* beta-nickel pyrophosphate: ML-r2SCAN+U formation energy -2.09 eV per atom
* Hf6CO2N3 (space group C2/m): ML-r²SCAN formation energy -2.00 eV per atom
* yttrium iridium germanide (Y2Ir2Ge) (space group C2/c): ML-r²SCAN formation energy -0.96 eV per atom
* yttrium magnesium cerium oxide (Y2MgCeO6) (space group Ibca): ML-HSE formation energy -3.40 eV per atom
* scandium zirconium carbide (Sc4Zr4C7) (space group I4/mmm): ML-r²SCAN formation energy -0.79 eV per atom
* yttrium copper oxide (YCu3O3) (space group Pnna): ML-HSE formation energy -1.59 eV per atom
* magnesium hafnium titanium nitride (Mg2HfTiN4) (space group Fmm2): ML-r²SCAN formation energy -1.56 eV per atom
* ZrSn7Ge3O22 (space group C2/m): ML-r2SCAN+U formation energy -2.08 eV per atom
* Rh4Zn2GaSn (space group Cm): ML-r²SCAN formation energy -0.54 eV per atom
* barium yttrium fluoride (Ba2YF7) (space group P1): ML-r²SCAN formation energy -3.92 eV per atom
* La6CuNi16Pt (space group P4/mmm): ML-r²SCAN formation energy -0.23 eV per atom
* LuNb2 intermetallic (space group Fd-3m): ML-r²SCAN formation energy 0.09 eV per atom
* NaScSi2O6 (space group P21/c): ML-r²SCAN formation energy -3.16 eV per atom
* Ti16MnC8B7 (space group P-6m2): ML-r²SCAN formation energy -0.81 eV per atom
* K3Li3UO6 (space group Pmma): ML-r²SCAN formation energy -2.42 eV per atom
* NbSe2O (space group Cmcm): ML-r2SCAN+rVV10 formation energy -1.35 eV per atom